Machine-learning estimates, not calculations

* rhombohedral LaAlO3, complex of a single Sn atom replacing La and Zn occupying one La site at nearest-neighbour separation: ML-predicted HSE06 binding energy associated with Sn_La(+1) + Zn_La(-1) → Sn_La–Zn_La(0) 0.42 eV
* wurtzite BeO in P63mc, single Si atom replacing O directly beside one N atom in place of a host O atom: ML-estimated HSE06 pair binding energy (N_O(-1) + Si_O(+2) → N_O–Si_O(+1)) 3.22 eV